{"formula": "tetragonal AlLiPo2", "sg": "I-42d", "xc": "ML-HSE06", "estimated band gap [eV]": 2.13}
{"formula": "orthorhombic Zn5Ag2Ba", "sg": "Immm", "xc": "ML-HSE06", "estimated band gap [eV]": 0.00}
{"formula": "monoclinic In2Ag2SiSe6", "sg": "Cc", "xc": "ML-G0W0 with spin-orbit coupling", "estimated band gap [eV]": 1.70}
{"formula": "rhombohedral Y7CsS8", "sg": "R-3m", "xc": "ML-HSE06", "estimated band gap [eV]": 0.00}